Estimated by a model fitted to DFT

formula, case, theory, remark, result
zircon-type hafnium silicate, Sc-Ta pair (Sc_{Si}–Ta_{Si}), estimated HSE06, shallow levels aren't counted, donor level (0/1+) above Ev 0.56 eV
diamond (carbon), Bi-H pair (Bi_{C}–Hᵢ), estimated HSE06, shallow levels aren't counted, acceptor level (1−/0) above Ev 5.01 eV